## MoCr2Ge (#40)
ML-r²SCAN results
predicted band gap in the presence of spin-orbit coupling: 0.00 eV

## Ca2Pt4Zn3Ga (P-4m2)
ML-r²SCAN results
predicted band gap in the presence of spin-orbit coupling: 0.00 eV

## Mn3Sb2IrRu2O16 (#107)
ML-r²SCAN+U results
predicted band gap in the presence of spin-orbit coupling: 0.00 eV

## Er2TeSe2 (#12)
ML-HSE results
remark: 4f levels left out
predicted band gap in the presence of spin-orbit coupling: 1.62 eV

## ZrTa6Ti4V4Rh (#140)
ML-r²SCAN results
predicted band gap in the presence of spin-orbit coupling: 0.00 eV

## CaMg8Ni4 (#139)
ML-r²SCAN results
predicted band gap in the presence of spin-orbit coupling: 0.00 eV

## ordered MgCd2CuTe3.75S0.25 (#1)
ML-HSEsol results
predicted band gap in the presence of spin-orbit coupling: 0.36 eV

## Ca2HfO4 (Pbam)
ML-r²SCAN results
predicted band gap in the presence of spin-orbit coupling: 4.36 eV